Estimated by a model fitted to DFT

ML-estimated HSE06 gives substitutional Ti on the Al site directly beside an interstitial F atom in alpha-Al2O3 in R-3c (remark: shallow levels aren't counted) a transition level above valence band (0/-1) of 4.7 eV. estimated r2SCAN predicts that the +1 state of C-site Li with an adjacent C vacancy in 3C-SiC has a migration barrier of 4.83 eV.